Note: every value here is a machine-learned estimate of the named method's result; none was calculated or measured. Some random noise has been added.

With the estimated r2SCAN functional, the interface segregation energy (referenced to the dopant inside the semiconductor, negative if the best interface site attracts it) for an extra Na atom between lattice sites at the interface of PdSn3 on Si(110) (remark: an idealized interface) works out to about -1.56 eV.
Within the estimated HSE06 approximation, the interstitial-to-cluster binding energy for an extra Au atom between lattice sites added to the BiV cluster in germanium (remark: all defects neutral) takes the value 3.6 eV.
Turning to the interface between W(110) and S-ended Ti2SC(0001) (211 MAX structure) containing Mg impurities at 1.0e15 cm⁻² (remark: this method has passed no lab check, and failed one on pairs that react), the estimated r2SCAN+rVV10 work of separation (relaxed separated slabs minus the joined interface, per unit area, with the impurity on its preferred side) amounts to 2.9 J/m².
What does estimated r2SCAN give for the interface segregation energy of the Mo3Si (A15)/Ge(111) interface with Ga at a site normally held by Ge (remark: an idealized interface)? about -0.4 eV.
The binding energy that estimated HSE06 assigns to substitutional Fe on the Zr site next to Ta substituting for Zr in monoclinic ZrO2 (remark: all defects neutral) is about 3.9 eV.
For Be on the Si sublattice at the junction of amorphous La0.9Ga0.1O1.5 and SiGe(001) (remark: an idealized interface; a learned potential made the glass), we find the estimated r2SCAN minimum segregation energy (interface minus semiconductor interior, at the most favourable site) to be -0.1 eV.
If estimated r2SCAN is used for a layer of In(101) on a substrate of ZrO2(001) (tetragonal zirconia structure) with 2.9 C atoms per square nanometre sandwiched between them (remark: not checked against measurements), the resulting work of separation is 0.3 J/m².
Question: For one Re atom in place of a host Ga atom and the Sb-on-N substitution side by side in wurtzite GaN, what is the defect-pair binding energy (all species neutral, positive for attraction) in estimated HSE06? Answer: about 1.9 eV.
Result for one Ni atom in an interstitial position at the junction of amorphous SiO2 and SiGe3(001) (remark: an idealized interface; a learned potential made the glass), estimated r2SCAN level, best-site segregation energy: 0.0 eV.
In the estimated HSE06 description of the Cr adatom with the vanadium adatom as its nearest neighbour in monolayer MoS2, the defect binding energy (pair and separate parts all uncharged, positive means bound) is 3.5 eV.
Property: dopant segregation energy (best interface site relative to the semiconductor interior, negative if the interface is preferred); system: S on the Si sublattice sitting between the ScNi2Ga film and the Si(001) surface (remark: an idealized interface); estimated r2SCAN value: -2.42 eV.
At the estimated r2SCAN+rVV10 level, the relaxed work of separation for Bi(0001) bonded to Mo-ended cubic perovskite-type SrMoO3(001) with 1.33 ML of C in between (remark: this method has passed no lab check, and failed one on pairs that react) is 0.74 J/m2.
In the case of the S-on-Si substitution at the boundary between Si(111) and a film of Ta5Si3 (remark: an idealized interface), the bulk-to-interface transfer energy (dopant energy at the best interface site minus that in the semiconductor) from estimated r2SCAN is -2.64 eV.
